Estimates, from a fitted model

ML-estimated lattice parameter a [ångströms]:
tetragonal GeH$_{6}$C$_{2}$Se (No. 96): 9.2
Tb2Ta2Ge (P4/mbm): 8.1
hexagonal tantalum niobium oxide (Ta$_{0.83}$Nb$_{0.2}$O$_{2}$) (No. 187): 6.7
ScSi3 (I4/mmm): 4.80
cubic Yb$_{3}$Ge$_{13}$Ru$_{4}$ (No. 223): 8.1
tetragonal BaTmScCuO$_{5}$ (No. 99): 4.87
tetragonal SnPO$_{2}$CsF$_{2}$ (No. 82): 8.4
Gd21Mn8Bi7C12 (Fm-3m): 9.8
LuMnO4 (I41/amd): 7.0
tetragonal yttrium iron manganese silicide (YFe$_{1.48}$Mn$_{0.52}$Si$_{2}$) (No. 139): 3.99
tetragonal EuCuPCl (No. 129): 4.08
tetragonal yttrium copper silicide (YCu$_{2}$Si$_{2}$) (No. 139): 3.97
YMn2.65Zn15.89In3.26Mg0.2 (Fd-3m): 11.2
cubic barium rhodium silicide (BaRhSi) (No. 198): 6.31
tetragonal P$_{3}$Mo$_{5}$ (No. 140): 8.5
Re0.41Os0.59 (P63/mmc): 2.82
tetragonal cesium tantalum fluoride (CsTaF$_{6}$) (No. 116): 7.4
cubic cadmium neodymium selenide (CdNd$_{2}$Se$_{4}$) (No. 227): 12.0
cubic LiB(CSb)$_{4}$ (No. 215): 7.4
cubic K$_{2}$FeNiC$_{6}$O$_{6}$ (No. 225): 9.3
cubic Mn$_{3}$Co$_{0.41}$SiIr$_{0.59}$ (No. 198): 6.8
InAlZnO4 (R-3m): 3.39
Ca3MgPb2O6 (P-3m1): 4.31
trigonal Sr-Mg-Bi compound SrMg$_{2}$Bi$_{2}$ (No. 164): 4.82
cubic cobalt copper iron oxide (Co$_{0.89}$Cu$_{0.11}$Fe$_{2}$O$_{4}$) (No. 227): 8.4
tetragonal HgBa$_{2}$CaCu$_{1.84}$Cr$_{0.16}$O$_{6.22}$ (No. 123): 4.00
CuFeAsO (P4/nmm): 3.56
KSm3F10 (Fm-3m): 8.3
cubic silver palladium silicide (AgPdSi) (No. 216): 6.8
MgAgO2 (Fm-3m): 4.03
Cr0.014V0.056TaS2 (R3m): 3.85
Sr3Pt8Sn4 (P63mc): 5.93